{"formula": "Sr2Mg3Ni4", "sg": "Cmce", "xc": "ML-DFT (r2SCAN)", "highest plasma frequency ω_p in any direction [eV]": 2.9}
{"formula": "La3Au2Si", "sg": "Cm", "xc": "ML-DFT (r2SCAN)", "highest plasma frequency ω_p in any direction [eV]": 2.5}
{"formula": "Fe2MgPd3Ga4", "sg": "P-4m2", "xc": "ML-DFT (r2SCAN)", "highest plasma frequency ω_p in any direction [eV]": 4.3}
{"formula": "ErFe2Si3BPd8", "sg": "I4/mmm", "xc": "ML-DFT (r2SCAN)", "highest plasma frequency ω_p in any direction [eV]": 3.0}
{"formula": "RhAu5Zn6", "sg": "C2/m", "xc": "ML-DFT (r2SCAN)", "highest plasma frequency ω_p in any direction [eV]": 7.2}
{"formula": "Ba2PdGa3", "sg": "Fmmm", "xc": "ML-DFT (r2SCAN)", "highest plasma frequency ω_p in any direction [eV]": 4.1}
{"formula": "BaCuZnTe3", "sg": "Cmcm", "xc": "ML-r2SCAN+rVV10", "highest plasma frequency ω_p in any direction [eV]": 2.6}
{"formula": "OsRh6Sb", "sg": "P4/mmm", "xc": "ML-DFT (r2SCAN)", "highest plasma frequency ω_p in any direction [eV]": 4.7}
{"formula": "ordered Sr0.5Ca0.5PtGa2", "sg": "Amm2", "xc": "ML-DFT (r2SCAN)", "highest plasma frequency ω_p in any direction [eV]": 5.1}
{"formula": "Ni2O3", "sg": "R-3c", "xc": "ML-r2SCAN+U", "highest plasma frequency ω_p in any direction [eV]": 2.2}
{"formula": "DyPd2P2", "sg": "I4/mmm", "xc": "ML-DFT (r2SCAN)", "highest plasma frequency ω_p in any direction [eV]": 5.0}
{"formula": "Sr3CaAl2Sn8Rh6", "sg": "P-1", "xc": "ML-DFT (r2SCAN)", "highest plasma frequency ω_p in any direction [eV]": 4.2}